# Neural-network predictions for materials that may not exist (not calculations)

Crystal  Functional  Remark  Hole barrier from the first layer into the second layer [eV]
CaSnO<sub>3</sub>/NaSbO<sub>3</sub> heterojunction (substrate: LaGaO<sub>3</sub>(001))  an ML model of a dielectric-dependent hybrid+SOC  this method failed a lab check  0.13
KNbO3/AgNbO3 on SrZr0.25Sn0.75O3(001)  an ML model of a dielectric-dependent hybrid+SOC  this method failed a lab check  -0.53
LaScO<sub>3</sub>/SrSnO<sub>3</sub> heterojunction (substrate: SrTiO<sub>3</sub>(001))  an ML model of a dielectric-dependent hybrid+SOC  this method failed a lab check  0.83
β-AlIn<sub>0.25</sub>Ga<sub>0.75</sub>O<sub>3</sub>/β-Ga<sub>2</sub>O<sub>3</sub> heterojunction (substrate: β-In<sub>0.25</sub>Ga<sub>1.75</sub>O<sub>3</sub>(010))  an ML model of a dielectric-dependent hybrid+SOC  this method failed a lab check  -0.09